Machine-learning estimates, not calculations

Compound  Space group  System  Method  Migration barrier [eV]
Ga2O3  C2/m  Mn migration by the interstitial mechanism, β-phase, charge 0  estimated HSE06  0.12
TiO2  P42/mnm  Ta migration by the interstitial mechanism, rutile, charge +2  ML-estimated HSE06  1.99
Cu2O  Pn-3m  Br migration by the interstitial mechanism, cuprite, charge +1  ML-r2SCAN  0.41
ordered crystalline indium gallium zinc oxide  P2/m, No. 10  interstitial Ar (Ar_i) diffusion, net charge 0  ML-estimated HSE06  1.02
wurtzite zinc monoxide  P6_3mc, No. 186  interstitial Ti (Ti_i) diffusion, doubly positive  ML-estimated r2SCAN  1.08
orthorhombic disilicon dinitride oxide  Cmc2_1, No. 36  vacancy-assisted diffusion of substitutional S on N sites, net charge 0  ML-predicted r2SCAN  4.66
MoS2  P63/mmc  In migration by the interstitial mechanism, bulk 2H, charge +3  estimated HSE06  1.23
BeO  P63mc  N migration by the interstitial mechanism, wurtzite, charge +3  surrogate HSE06  2.27
bulk 2H-tungsten(IV) sulfide  P6_3/mmc, No. 194  interstitial Sn (Sn_i) diffusion, doubly positive  ML-estimated r2SCAN  1.44
zinc-blende ZnTe  F-43m, No. 216  interstitial He (He_i) diffusion, net charge 0  surrogate r2SCAN  0.67
Ge  Fd-3m  Si migration by the interstitial mechanism, diamond-cubic, charge 0  surrogate r2SCAN  0.51
rhombohedral lanthanum aluminium oxide  R-3c, No. 167  interstitial Ni (Ni_i) diffusion, net charge 0  ML-estimated r2SCAN  1.22
TiSi2  Fddd  Sr migration by the vacancy mechanism, C54, on Ti's site, paired with a vacancy of Ti  ML-r2SCAN  3.72
monoclinic hafnium(IV) oxide  P2_1/c, No. 14  interstitial Ru (Ru_i) diffusion, singly positive  ML-predicted HSE06  3.18
α-quartz germanium(IV) oxide  P3_121, No. 152  vacancy-assisted diffusion of substitutional Br on O sites, singly positive  ML-predicted HSE06  3.76
InGaAs2  P-4m2  W migration by the interstitial mechanism, ordered zinc-blende, charge +2  surrogate HSE06  1.04
YF3  Pnma  Ta migration by the interstitial mechanism, orthorhombic, charge +5  ML-predicted r2SCAN  2.62
zinc-blende ZnS  F-43m, No. 216  interstitial Li (Li_i) diffusion, singly positive  ML-r2SCAN  0.58
La2O3  P-3m1  Ta migration by the interstitial mechanism, hexagonal, charge +5  surrogate r2SCAN  1.94
4H-carborundum  P6_3mc, No. 186  vacancy-assisted diffusion of substitutional Mg on Si sites, net charge -4  ML-HSE06  3.64
zinc-blende ZnSe  F-43m, No. 216  interstitial W (W_i) diffusion, net charge 0  ML-estimated r2SCAN  1.16
diamond-cubic elemental silicon  Fd-3m, No. 227  interstitial Cr (Cr_i) diffusion, triply positive  ML-estimated r2SCAN  1.33
zinc-blende gallium(III) antimonide  F-43m, No. 216  interstitial Ar (Ar_i) diffusion, net charge 0  ML-predicted HSE06  1.01
CdTe  F-43m  Ge migration by the interstitial mechanism, zinc-blende, charge 0  ML-HSE06  0.57
zinc-blende aluminium arsenide  F-43m, No. 216  vacancy-assisted diffusion of substitutional Cl on As sites, triply positive  ML-predicted HSE06  2.42
bixbyite diindium trioxide  Ia-3, No. 206  interstitial Ta (Ta_i) diffusion, triply positive  estimated r2SCAN  1.71
tetragonal strontium titanium trioxide  I4/mcm, No. 140  interstitial Zn (Zn_i) diffusion, net charge 0  ML-estimated r2SCAN  1.08
WC-type tantalum(III) nitride  P-6m2, No. 187  vacancy-assisted diffusion of substitutional Mn on N sites  ML-r2SCAN  4.59
ordered zinc-blende SiGe  F-43m, No. 216  interstitial Co (Co_i) diffusion, singly negative  ML-predicted r2SCAN  0.66
corundum aluminum(III) oxide  R-3c, No. 167  interstitial Ga (Ga_i) diffusion, singly negative  ML-predicted r2SCAN  1.69
fcc elemental rhodium  Fm-3m, No. 225  vacancy-assisted diffusion of substitutional Nb on Rh sites  ML-r2SCAN  1.83
zinc-blende indium monophosphide  F-43m, No. 216  interstitial Ag (Ag_i) diffusion, doubly positive  ML-r2SCAN  0.6